Cu2Zr2Zn7 (P31m)
functional: ML-r²SCAN
product of resistivity and mean free path: 20.1 ×10⁻¹⁶ Ω m²

Nb5Co4Pt (P-1)
functional: ML-r²SCAN
product of resistivity and mean free path: 15.8 ×10⁻¹⁶ Ω m²

Pt3Co4Al (Pmmm)
functional: ML-r²SCAN
product of resistivity and mean free path: 11.9 ×10⁻¹⁶ Ω m²

Mg2PdGa6 (C2/m)
functional: ML-r²SCAN
product of resistivity and mean free path: 12.3 ×10⁻¹⁶ Ω m²

Cd6Cu2Sb2Se13 (Pc)
functional: ML-r2SCAN+rVV10
product of resistivity and mean free path: 114 ×10⁻¹⁶ Ω m²

SbMnBe (C2/m)
functional: ML-r²SCAN
product of resistivity and mean free path: 30.8 ×10⁻¹⁶ Ω m²

ZrMn2Sn2 (Pbcm)
functional: ML-r²SCAN
product of resistivity and mean free path: 27.5 ×10⁻¹⁶ Ω m²

Ga2RuO5 (R-3m)
functional: ML-r²SCAN
product of resistivity and mean free path: 114 ×10⁻¹⁶ Ω m²